Machine-learning estimates, not calculations

{"formula": "polar orthorhombic HfO2", "case": "nearest-neighbour pair of interstitial Li and F substituting for O", "xc": "ML-predicted HSE06", "remark": "shallow levels aren't counted", "-3/-4 thermodynamic level (from VBM) [eV]": 5.99}